ML estimates for materials that may not exist (not calculations):

formula	symmetry	theory	ε″ (interband, 0.75 eV)
Al<sub>3</sub>Zn<sub>2</sub>Ir<sub>4</sub>Pt	#123	ML-r2SCAN meta-GGA	30.4
SrCa<sub>3</sub>Rh<sub>2</sub>	#12	ML-r2SCAN+rVV10	34.8
Al<sub>3</sub>InGa<sub>3</sub>Ir	#123	ML-r2SCAN meta-GGA	85
L21 Co<sub>2</sub>TiGa	-	ML-r2SCAN meta-GGA	12.7
MgTiIr<sub>2</sub>	#139	ML-r2SCAN meta-GGA	38.1
Zr4GaPN2	P-6m2	ML-r2SCAN meta-GGA	40.2
MgAlSnZn	#216	ML-r2SCAN meta-GGA	69
Ni3Au	P63/mmc	ML-r2SCAN meta-GGA	51